Machine-learning estimates, not calculations

ML-predicted r2SCAN+rVV10 gives a film of Pt$_{5}$Se$_{4}$(001) on RbCaF$_{3}$(100) (remark: this method failed a lab check: work of separation) a W$_{sep}$ of 0.4 J/m2.

ML-predicted r2SCAN+rVV10 gives Pnma Ni2Si(101) on R-3m KErTe2(0001) (remark: this method failed a lab check: work of separation) a W$_{sep}$ of 0.5 J/m2.

ML-predicted r2SCAN+rVV10 predicts that a film of PaIr$_{3}$(100) on Au(100) has a W$_{sep}$ of 3.6 J/m2.

ML-predicted r2SCAN+rVV10 predicts that a film of HfTe$_{3}$(001) on BaSnO$_{3}$(110) (remark: this method failed a lab check: work of separation) has a W$_{sep}$ of 0.7 J/m2.

ML-predicted r2SCAN+rVV10 predicts that a film of SrRuO$_{3}$(010) on RbBr(100) (remark: this method failed a lab check: work of separation) has a W$_{sep}$ of 0.5 J/m2.

ML-predicted r2SCAN+rVV10 predicts that Ni(001) on an AlPO$_{4}$(10−12) substrate (remark: this method failed a lab check: a work of adhesion's change between two substrates) has a W$_{sep}$ of 1.1 J/m2.

ML-predicted r2SCAN+rVV10 gives Cu(001) on a Nb$_{2}$C(01−12) substrate (remark: this method has passed no lab check, and failed one on pairs that react) a W$_{sep}$ of 3.2 J/m2.

ML-predicted r2SCAN+rVV10 predicts that a film of TiH$_{2}$(112) on SnSe(100) (Pnma) (remark: this method failed a lab check: work of separation) has a W$_{sep}$ of 0.9 J/m2.

ML-predicted r2SCAN+rVV10 gives a film of HfSi$_{2}$(001) on TiAl$_{3}$(101) a W$_{sep}$ of 3.1 J/m2.

ML-predicted r2SCAN+rVV10 predicts that I4/mcm Hf2Si(101) on P-6m2 WC(11-20) has a W$_{sep}$ of 5 J/m2.

ML-predicted r2SCAN+rVV10 gives a film of Na(100) on TiGe$_{2}$(111) a W$_{sep}$ of 1 J/m2.

ML-predicted r2SCAN+rVV10 gives a film of NbAs$_{2}$(20-1) on AlB$_{2}$(10-12) a W$_{sep}$ of 2 J/m2.